Surrogate-model predictions

Compound	Theory	Remark	Work of separation [J/m²]
TaP(001) deposited on Zr(101̄1)	ML-predicted r2SCAN+rVV10	-	4.81
Ta(110)/Sb₂O₃(100) interface	ML-predicted r2SCAN+rVV10	this method failed a lab check: a work of adhesion's change between two substrates	0.85